Machine-learning estimates, not calculations

Calculations on Li on Zn's site next to Si on O's site in wurtzite ZnO (P63mc) with ML-estimated hybrid DFT (HSE06) (remark: shallow levels aren't counted) yield a (+3/+1) thermodynamic transition level above the valence band edge of 1.13 eV.

With ML-predicted hybrid DFT (HSE06), we obtain for a sodium-for-indium substitution next to the lithium interstitial in bixbyite In2O3 (Ia-3) (remark: shallow levels aren't counted) a (+1/0) thermodynamic transition level above the valence band edge of 0.5 eV.

Calculations on Nb on Ti's site next to Se on O's site in anatase TiO2 (I41/amd) with ML-hybrid DFT (HSE06) (remark: shallow levels aren't counted) yield a (+3/+1) thermodynamic transition level above the valence band edge of 1.8 eV.

Calculations on a strontium-for-lanthanum substitution next to the sodium interstitial in rhombohedral perovskite AlLaO3 with ML-hybrid DFT (HSE06) (remark: shallow levels aren't counted) yield a (+1/0) thermodynamic transition level above the valence band edge of 0.1 eV.

With ML-predicted hybrid DFT (HSE06), we obtain for a nitrogen-for-sulfur substitution next to a tellurium-for-sulfur substitution in 2H-MoS2 (P6_3/mmc) (remark: shallow levels aren't counted) a (0/-1) thermodynamic transition level above the valence band edge of 0.27 eV.

Calculations on C on N's site next to F on N's site in wurtzite GaN (P63mc) with surrogate hybrid DFT (HSE06) (remark: shallow levels aren't counted) yield a (+1/-1) thermodynamic transition level above the valence band edge of 3.03 eV.

With ML-hybrid DFT (HSE06), we obtain for a lithium-for-tin substitution next to a tellurium-for-oxygen substitution in alpha-SnO (remark: shallow levels aren't counted) a (+1/0) thermodynamic transition level above the valence band edge of 0.3 eV.

With ML-predicted hybrid DFT (HSE06), we obtain for a chlorine-for-carbon substitution next to the lithium interstitial in 4H-SiC (remark: shallow levels aren't counted) a (+1/0) thermodynamic transition level above the valence band edge of 2.42 eV.

Calculations on a sodium-for-silicon substitution next to the chromium interstitial in alpha-quartz SiO2 (P3_221) with surrogate hybrid DFT (HSE06) (remark: shallow levels aren't counted) yield a (-2/-3) thermodynamic transition level above the valence band edge of 7.21 eV.

With estimated hybrid DFT (HSE06), we obtain for Sc on Ga's site next to a vacancy of Ga in InGaZnO4 (P2/m) (an ordered alloy) (remark: shallow levels aren't counted) a (0/-3) thermodynamic transition level above the valence band edge of 1.66 eV.

With ML-estimated hybrid DFT (HSE06), we obtain for substitutional silver next to substitutional indium in diamond cubic Si (Fd-3m) (remark: shallow levels aren't counted) a (+1/0) thermodynamic transition level above the valence band edge of 0.17 eV.

Calculations on an indium-for-hafnium substitution next to an yttrium-for-hafnium substitution in monoclinic HfO2 (P2_1/c) with estimated hybrid DFT (HSE06) (remark: shallow levels aren't counted) yield a (+1/0) thermodynamic transition level above the valence band edge of 0.28 eV.

With ML-predicted hybrid DFT (HSE06), we obtain for a fluorine-for-arsenic substitution next to a selenium-for-arsenic substitution in cubic BAs (remark: shallow levels aren't counted) a (+2/+1) thermodynamic transition level above the valence band edge of 0.19 eV.

With ML-hybrid DFT (HSE06), we obtain for a strontium-for-aluminum substitution next to the chromium interstitial in alpha-Al2O3 (remark: shallow levels aren't counted) a (0/-1) thermodynamic transition level above the valence band edge of 5.72 eV.

Calculations on an oxygen-for-nitrogen substitution next to the carbon interstitial in β-Si3N4 with estimated hybrid DFT (HSE06) (remark: shallow levels aren't counted) yield a (-1/-3) thermodynamic transition level above the valence band edge of 5.47 eV.

With estimated hybrid DFT (HSE06), we obtain for Re on Zn's site next to Sc on Zn's site in ZnTe (F-43m) (remark: shallow levels aren't counted) a (+2/+1) thermodynamic transition level above the valence band edge of 0.86 eV.

Calculations on Ag on Zn's site next to In on Zn's site in zinc-blende ZnSe (F-43m) with ML-estimated hybrid DFT (HSE06) (remark: shallow levels aren't counted) yield a (+1/0) thermodynamic transition level above the valence band edge of 0.13 eV.

With ML-predicted hybrid DFT (HSE06), we obtain for C on S's site next to I on S's site in 2H-WS2 (P63/mmc) (remark: shallow levels aren't counted) a (0/-1) thermodynamic transition level above the valence band edge of 0.91 eV.

With estimated hybrid DFT (HSE06), we obtain for a scandium-for-zirconium substitution next to a zirconium monovacancy in monoclinic ZrO2 (remark: shallow levels aren't counted) a (-1/-2) thermodynamic transition level above the valence band edge of 2.14 eV.

With estimated hybrid DFT (HSE06), we obtain for a sulfur-for-oxygen substitution next to the cobalt interstitial in HfSiO4 (I4_1/amd) (remark: shallow levels aren't counted) a (+3/+2) thermodynamic transition level above the valence band edge of 1.26 eV.

Calculations on the vacancy next to the carbon interstitial in diamond-cubic Ge with estimated hybrid DFT (HSE06) (remark: shallow levels aren't counted) yield a (0/-1) thermodynamic transition level above the valence band edge of 0.32 eV.

With ML-estimated hybrid DFT (HSE06), we obtain for an iron-for-scandium substitution next to a nitrogen-for-oxygen substitution in cubic Sc2O3 (Ia-3) (remark: shallow levels aren't counted) a (0/-1) thermodynamic transition level above the valence band edge of 2.44 eV.

With estimated hybrid DFT (HSE06), we obtain for a barium-for-gallium substitution next to a beryllium-for-gallium substitution in zinc blende GaAs (remark: shallow levels aren't counted) a (0/-1) thermodynamic transition level above the valence band edge of 0.45 eV.

With ML-hybrid DFT (HSE06), we obtain for an arsenic-for-oxygen substitution next to a lithium-for-germanium substitution in α-quartz GeO2 (P3_121) (remark: shallow levels aren't counted) a (-2/-3) thermodynamic transition level above the valence band edge of 5.16 eV.